{"formula": "ordered KI0.75Br0.25", "sg": "#225", "xc": "ML-r²SCAN+rVV10", "minimum lattice thermal conductivity [W/m·K]": 0.27}
{"formula": "GaZn2Sr8", "sg": "#12", "xc": "ML-DFT-r2SCAN", "remark": "probably metallic, and in good metals electrons carry most of the heat", "minimum lattice thermal conductivity [W/m·K]": 0.30}
{"formula": "Ni3Pd3Sc2", "sg": "#60", "xc": "ML-DFT-r2SCAN", "remark": "probably metallic, and in good metals electrons carry most of the heat", "minimum lattice thermal conductivity [W/m·K]": 1.0}
{"formula": "Ba3Pb2O6", "sg": "I4/mmm", "xc": "ML-r²SCAN+U", "minimum lattice thermal conductivity [W/m·K]": 0.67}